compound & theory & remark & ideal work of separation (W_sep) [J/m2] \\
\hline
orthorhombic SrZrO3(101) on top of BaCu2Se2(001) & ML-r2SCAN+rVV10 & this method failed a lab check & 1.31 \\